ML estimates (not first-principles results)

When LiMgCdInTe4 (I-4) is calculated with ML-DFT-HSE06, the predicted band-gap energy is 2.32 eV.
We ran ML-DFT-HSE06 on GaTi2Zr4N9 (#227) and found that its predicted band-gap energy is 0.69 eV.
When Sm4H10Cl14O3 (#2) is calculated with ML-DFT-HSE06 (remark: 4f levels left out), the predicted band-gap energy is 6.08 eV.
We ran ML-DFT-HSE06 on UNiCaS3 (#63) and found that its predicted band-gap energy is 0.55 eV.
When rubidium hexachlorohafnate (Rb2HfCl6) (#129) is calculated with ML-DFT-HSE06, the predicted band-gap energy is 5.29 eV.
We ran ML-DFT-HSE06 on C10H4O2S4 (#2) and found that its predicted band-gap energy is 2.38 eV.
We ran ML-DFT-HSE06 on CuSr4Na3Te6 (#12) and found that its predicted band-gap energy is 2.29 eV.
We ran ML-DFT-HSE06 on Nb8Sn2MoS17 (P-4) and found that its predicted band-gap energy is 0.20 eV.
When Bi2TlCsSe6 (#14) is calculated with ML-DFT-HSE06, the predicted band-gap energy is 1.25 eV.
When B15P10Se5N9Cl5O6 (#4) is calculated with ML-DFT-HSE06, the predicted band-gap energy is 0.99 eV.
We ran ML-DFT-HSE06 on dicobalt germanide (Co2Ge) (#194) and found that its predicted band-gap energy is 0.00 eV.
When W4InO4 (#166) is calculated with ML-DFT-HSE06, the predicted band-gap energy is 0.00 eV.
When Zn3OBr5 (#65) is calculated with ML-DFT-HSE06, the predicted band-gap energy is 2.79 eV.
We ran ML-DFT-HSE06 on MgScInS4 (Imma) and found that its predicted band-gap energy is 2.18 eV.
When Na2SnCl6 (R-3) is calculated with ML-DFT-HSE06, the predicted band-gap energy is 4.43 eV.
When Na3CrSb2Se6 (P3112) is calculated with ML-G0W0 with spin-orbit coupling, the predicted band-gap energy is 1.37 eV.
We ran ML-DFT-HSE06 on AgRh2Au (#62) and found that its predicted band-gap energy is 0.00 eV.
We ran ML-DFT-HSE06 on PbCa7O8 (#225) and found that its predicted band-gap energy is 3.68 eV.
When Ac3AsSe3 (#161) is calculated with ML-evGW0, the predicted band-gap energy is 2.18 eV.
When ZnV2U2O8 (#15) is calculated with ML-DFT-HSE06, the predicted band-gap energy is 1.76 eV.
When La2C2F (#12) is calculated with ML-DFT-HSE06, the predicted band-gap energy is 0.00 eV.
We ran ML-DFT-HSE06 on Ba3CoN3 (P63/m) and found that its predicted band-gap energy is 0.37 eV.
When BeNa2SiO4 (#7) is calculated with an ML model of an optimally tuned hybrid, the predicted band-gap energy is 8.86 eV.
When Ca3Se3O10 (#143) is calculated with ML-DFT-HSE06, the predicted band-gap energy is 5.54 eV.